Rough figures, taken from calculations and perturbed at random

[approximate HSE06] wurtzite GaN, Be on Ga's site next to interstitial Li: binding energy in the neutral charge state = 4 eV
[approximate HSE06] monoclinic HfO2, complex of a Si_Hf substitution and interstitial F (remark: the host may rearrange around Si_Hf–F_i(0); Si_Hf–F_i can rearrange into a lower defect; the host may rearrange around F_i(0); F_i can rearrange into a lower defect): binding energy for all-neutral constituents = 0.37 eV
[approximate HSE06] 4H-SiC, P_Si-O_i pair: equilibrium binding energy at mid-gap = 0.02 eV
[approximate HSE06] α-Al2O3 (space group R-3c), complex of a C_Al substitution and a La_Al substitution (remark: C_Al–La_Al(+3) may not be converged; the host may rearrange around C_Al–La_Al(+3)): (+3/+2) level measured from the valence band maximum = 0.27 eV
[approximate HSE06] monoclinic ZrO2, Ca substituting for Zr next to Sc at a Zr site (remark: the host may rearrange around Ca_Zr–Sc_Zr(-1)): distance of the -1/-3 level below the conduction band = 3.41 eV
[approximate HSE06] Hf0.5Zr0.5O2 in hafnia's polar orthorhombic form, with Hf and Zr in alternate (001) planes, Ga_Hf substitutional defect and the F-on-O substitution side by side (remark: the host may rearrange around Ga_Hf(+1)): binding energy evaluated at the host's own trapped hole's level = -0.01 eV
[approximate HSE06] zinc-blende SiGe (space group F-43m), F_i interstitial beside a P_Si substitution, an ordered alloy (remark: P_Si(+1) can rearrange into a lower defect; F_i can rearrange into a lower defect): equilibrium binding energy at the conduction band's bottom = 0.15 eV
[approximate HSE06] wurtzite AlN (space group P63mc), interstitial H beside Ga at an Al site: binding energy of the complex formed via Ga_Al(0) + H_i(+1) → Ga_Al–H_i(+1) = 0.31 eV
[approximate HSE06] low quartz (SiO2), 1NN complex of the O vacancy with a single C atom replacing Si (remark: C_Si–v_O(0) may not be converged; C_Si–v_O(0) has rearranged away from the named sites): location of ε(0/-1) above the valence band edge = 6.56 eV